{"compound": "Al2ZnCu2Pd4", "space_group": "C2/m", "method": "ML-r²SCAN", "direction-averaged coefficient of linear thermal expansion (CLTE) at 300 K [ppm/K]": 14}
{"compound": "TiNi3", "space_group": "P63/mmc", "system": "(10-12) surface", "method": "ML-r²SCAN", "E_surf [J/m²]": 2.7}
{"compound": "TaPd2/InAlP2(001) interface", "method": "ML-r²SCAN", "interfacial energy per unit area (γ_int) [J/m²]": 0.5}
{"compound": "TlCaB5O10", "space_group": "P21/c", "method": "ML-r²SCAN", "total (electronic + ionic) dielectric constant": 9}
{"compound": "a-(Zr0.92Hf0.05Si0.03)O2", "method": "ML-r2SCAN+rVV10", "remark": "a learned potential made the glass", "energy of formation ΔEf [eV atom⁻¹]": -3.7}
{"compound": "orthorhombic Zr4V4Fe2CoRu(113)", "space_group": "Amm2", "method": "an ML model of the study of adsorption in HSE06 (starting from r2SCAN's structures)", "E_ads(F) from HSE06 [eV]": -2.6}
{"compound": "Zn2O(SO4)2·9H2O", "space_group": "P1", "method": "ML-HSE06+D3", "predicted energy gap [eV]": 6.4}
{"compound": "Zr4Ni3Pd24Pt14Au8", "space_group": "P-43m", "method": "ML-r2SCAN+rVV10", "K0 [GPa]": 210}
{"compound": "cubic RbRaGdWO6", "space_group": "F-43m", "method": "ML-r²SCAN", "predicted energy gap [eV]": 2.9}
{"compound": "RuAl(110)/Li2CO3(001)", "method": "ML-r2SCAN+rVV10 with HSE06 band edges", "n-type barrier height [eV]": 3.8}
{"compound": "tetragonal Sc6Ga2CO(001)", "space_group": "P4/mmm", "method": "ML-r²SCAN", "vacuum work function [eV]": 3.2}
{"compound": "orthorhombic ScPdSn", "space_group": "Pnma", "method": "ML-r²SCAN", "heat of formation [eV atom⁻¹]": -0.9}
{"compound": "Co-W-B metallic glass (37 at.% W and 25 at.% B, balance Co)", "method": "ML-r²SCAN", "remark": "a learned potential made the glass", "mass per unit volume [g/cm^3]": 13.7}
{"compound": "orthorhombic Sc3GaAl3(011)", "space_group": "Imm2", "method": "ML-r²SCAN", "vacuum work function [eV]": 3.8}
{"compound": "a-Se-In-Al (37 at.% In and 15 at.% Al, balance Se)", "method": "ML-r²SCAN", "remark": "a learned potential made the glass", "εs": 19}
{"compound": "NH4ScPO4·H2O", "space_group": "Pmn21", "method": "ML-HSE", "predicted energy gap [eV]": 6.4}